Surrogate-model predictions

Compound, Symmetry, Case, Theory, Remark, Result
InP (indium phosphide), -, C_i–Y_In center, ML-predicted HSE06, shallow levels aren't counted, trap depth E_c − E_t (-/0) 0.1 eV
monoclinic hafnia, -, Be_Hf–Ba_Hf center, ML-estimated HSE06, -, "complex binding energy (neutral defects, positive means attraction) 2.59 eV"
Si (silicon), -, Na_i–Pd_Si center, ML-predicted HSE06, -, "complex binding energy (Fermi level at the valence band maximum, positive means attraction) -0.17 eV"
wurtzite AlN, P63mc, O on N's site next to interstitial Cr, ML-HSE06, shallow levels aren't counted, trap level E_t − E_v (2+/3+) 1.07 eV
SiC, F-43m, "Cd migration by the vacancy mechanism, 3C, on C's site, paired with a vacancy of C, charge -1", estimated r2SCAN, -, migration barrier 5.29 eV
zinc-blende GaAs, F-43m, As on Ga's site next to Mn on Ga's site, ML-HSE06, shallow levels aren't counted, trap level E_t − E_v (0/+) 0.69 eV
β-silicon nitride, -, Sn_Si–Ge_Si center, estimated HSE06, -, "complex binding energy (Fermi level in the middle of the gap, positive means attraction) -0.09 eV"
monoclinic gallium(III) oxide, -, C_O–C_Ga center, surrogate HSE06, shallow levels aren't counted, trap level E_t − E_v (0/+) 3.19 eV